Machine-learning estimates, not calculations

Formula & Symmetry & System & Method & Remark & Result \\
\hline
monoclinic HfO2 & P21/c & As on Hf's site next to Sc on Hf's site & estimated hybrid DFT (HSE06) & shallow levels aren't counted & (0/-2) CTL below the CBM 2.22 eV \\
4H-silicon carbide & P6$_{3}$mc, hexagonal & Ge–Sc defect pair (GeSi–ScC) & ML-estimated hybrid DFT (HSE06) & - & binding energy E$_{b}$ for Fermi level at the valence band maximum (isolated defects minus complex) 0.26 eV \\
Si (silicon) & - & Cd interstitial migration, q = 0 & ML-hybrid DFT (HSE06) & - & migration barrier 0.99 eV \\